Neural-network predictions for real and hypothetical materials (not first-principles results).

a-Nb₄₅P₁₁Se₄₄
functional: ML-r²SCAN with HSE06's shift
remark: a learned potential made the glass; this method failed a lab check
predicted Tauc-plot optical bandgap: 2.2 eV

amorphous Hf54Al46 oxide
functional: ML-r²SCAN with HSE06's shift
remark: a learned potential made the glass; this method failed a lab check
predicted Tauc-plot optical bandgap: 5.7 eV

amorphous 81SiO₂·19TeO₂
functional: ML-r²SCAN with HSE06's shift
remark: a learned potential made the glass; this method failed a lab check
predicted Tauc-plot optical bandgap: 4.5 eV

amorphous 62.6In₂O₃·17.9WO₃·19.5ZnO
functional: ML-r²SCAN with HSE06's shift
remark: a learned potential made the glass; this method failed a lab check
predicted Tauc-plot optical bandgap: 2.8 eV

a-Al₀.₅₄Si₀.₄₆O₁.₀₇₃N₀.₄₃₈
functional: ML-r²SCAN with HSE06's shift
remark: a learned potential made the glass; this method failed a lab check
predicted Tauc-plot optical bandgap: 5.3 eV

amorphous As18Se75Te7
functional: ML-r²SCAN with HSE06's shift
remark: a learned potential made the glass; this method failed a lab check
predicted Tauc-plot optical bandgap: 1.3 eV

a-Si₂₇Te₃₈Se₃₅
functional: ML-r²SCAN with HSE06's shift
remark: a learned potential made the glass; this method failed a lab check
predicted Tauc-plot optical bandgap: 1.4 eV

a-Ta₈₇Mg₈S₅
functional: ML-r²SCAN with HSE06's shift
remark: a learned potential made the glass; this method failed a lab check
predicted Tauc-plot optical bandgap: 2.8 eV

amorphous Al37Si36B27 oxynitride with 16% N
functional: ML-r²SCAN with HSE06's shift
remark: a learned potential made the glass; this method failed a lab check
predicted Tauc-plot optical bandgap: 5.9 eV

amorphous 75.4Ta₂O₅·24.6CaO
functional: ML-r²SCAN with HSE06's shift
remark: a learned potential made the glass; this method failed a lab check
predicted Tauc-plot optical bandgap: 4.7 eV

amorphous Si52Mg18Y16Al14 oxynitride with 50% N
functional: ML-r²SCAN with HSE06's shift
remark: a learned potential made the glass; this method failed a lab check
predicted Tauc-plot optical bandgap: 4.6 eV

a-As₇Sb₈₃Se₁₀
functional: ML-r²SCAN with HSE06's shift
remark: a learned potential made the glass; this method failed a lab check
predicted Tauc-plot optical bandgap: 0.3 eV

amorphous 37B₂O₃·27.4SiO₂·24.7CaO·11ZnO
functional: ML-r²SCAN with HSE06's shift
remark: a learned potential made the glass; this method failed a lab check
predicted Tauc-plot optical bandgap: 6.3 eV

amorphous B30S70
functional: ML-r²SCAN with HSE06's shift
remark: a learned potential made the glass; this method failed a lab check
predicted Tauc-plot optical bandgap: 3.1 eV

amorphous 39.9Nb₂O₅·60.1SrO
functional: ML-r²SCAN with HSE06's shift
remark: a learned potential made the glass; this method failed a lab check
predicted Tauc-plot optical bandgap: 4.7 eV

amorphous B45P35Ag20 oxide
functional: ML-r²SCAN with HSE06's shift
remark: a learned potential made the glass; this method failed a lab check
predicted Tauc-plot optical bandgap: 5.8 eV